formula; space group; method; remark; result
Al3Zr/amorphous Al2O3; -; ML-r2SCAN meta-GGA; a learned potential made the glass; unrelaxed work of separation 1.51 J/m²
(20-1)-oriented ordered Zr2.5Ti0.5N surface; C2; ML-r2SCAN meta-GGA; -; surface energy 1.96 J/m2
crystalline W3Ti/amorphous ZrO2, with 7 O/nm² at the interface; -; ML-r2SCAN meta-GGA; a learned potential made the glass; unrelaxed work of separation 3.28 J/m²
SrCdAl3; I4mm; ML-r2SCAN meta-GGA; -; bulk modulus 57 GPa
P-3m1 SnS2(0001) on R-3m Ba3V2O8(0001); -; ML-r2SCAN+rVV10; this method failed a lab check; work of separation 0.26 J/m²
amorphous Ba25As7Se61Te7; -; ML-r2SCAN+rVV10; a learned potential made the glass; formation energy -0.83 eV/atom
SnAgPd; Pnma; ML-HSE06 hybrid DFT; -; predicted band gap 0.00 eV
ZrBe5Si3C2N6; Cmc2_1; ML-r2SCAN meta-GGA; -; bulk modulus 217 GPa